Surrogate-model predictions

{"formula": "Pb(001)/ScPO4(100) (zircon structure) interface", "xc": "ML-r²SCAN+rVV10", "remark": "this method failed a lab check: a work of adhesion's change between two substrates", "ideal work of separation (W_sep) [J/m2]": 0.37}
{"formula": "Fm-3m AgCl(100) with a Pm-3m PdCu3(100) overlayer", "xc": "ML-r²SCAN+rVV10", "remark": "this method failed a lab check: work of separation", "separation work [J/m2]": 1.4}
{"formula": "Fd-3m ZrW2(110) with a Cmcm ScGe2(021) overlayer", "xc": "ML-r²SCAN+rVV10", "separation work [J/m2]": 4.1}
{"formula": "R3m GeTe(11-20) with a P43212 ZnP2(001) overlayer", "xc": "ML-r²SCAN+rVV10", "separation work [J/m2]": 0.49}
{"formula": "P-31m Ta2N(10-10) with a P6222 TaGe2(10-11) overlayer", "xc": "ML-r²SCAN+rVV10", "separation work [J/m2]": 3.34}
{"formula": "Im-3m Na(100) with a R-3m Bi(01-12) overlayer", "xc": "ML-r²SCAN+rVV10", "separation work [J/m2]": 0.86}
{"formula": "Fm-3m Rb2O(100) with a P4/nmm BaHCl(001) overlayer", "xc": "ML-r²SCAN+rVV10", "separation work [J/m2]": 0.2}
{"formula": "Fm-3m K2PdCl6(111) with a P6/mmm SrAg5(0001) overlayer", "xc": "ML-r²SCAN+rVV10", "remark": "this method failed a lab check: work of separation", "separation work [J/m2]": 1.53}